| Formula | Symmetry | Method | sum of infrared (IR) band intensities [km/mol] |
|---|---|---|---|
| MgMoO3 | R3 | ML-r²SCAN+U and HSE06 | 5037 |
| NiCoP$_{4}$O$_{12}$ | #1 | ML-r²SCAN+U and HSE06 | 13436 |
| Ca5Lu2O8 | Immm | ML-r²SCAN | 10970 |
| AgAlSiO$_{4}$ | #82 | ML-r²SCAN | 4523 |
| BaPbSi$_{3}$O$_{9}$ | #188 | ML-r²SCAN | 10605 |
| ZnCdS$_{2}$ | #8 | ML-r²SCAN | 1075 |
| LaGaSSe$_{2}$ | #29 | ML-r²SCAN | 1740 |
| Cs3Na(O2)4 | I-42m | ML-r²SCAN+U and HSE06 | 2118 |
| CaI$_{2}$ | #44 | ML-r²SCAN+rVV10 and r²SCAN | 442 |
| Be(SH)2 | P212121 | ML-r²SCAN | 1746 |
| Li$_{6}$B$_{6}$Te$_{17}$As$_{2}$Se$_{2}$ | #15 | ML-r²SCAN | 7048 |
| BiTeI | C2/m | ML-r²SCAN+rVV10 and r²SCAN | 550 |
| Y2AlCrO6 | R3 | ML-r²SCAN+U and HSE06 | 9397 |
| Ca$_{4}$Zn$_{4}$IrF$_{20}$ | #19 | ML-r²SCAN | 6576 |
| Ba$_{5}$Sb$_{2}$O$_{9}$(O$_{2}$) | #15 | ML-r²SCAN | 10498 |
| CaAl$_{2}$Te$_{4}$ | #141 | ML-r²SCAN | 2361 |